Surrogate-model predictions

Compound	Method	Remark	Work of separation [J/m²]
Ti9Se2(010)/AgCd2GaS4(100)	estimated r2SCAN+rVV10	this method failed a lab check: work of separation	1.8